Machine-learning estimates, not calculations

Within estimated HSE06, the indium-tin pair (InGa–SnGa) in zinc-blende AsGa is found to have a complex binding energy for n-type limit, EF = Ec (energy cost of separating the pair) of -0.02 eV.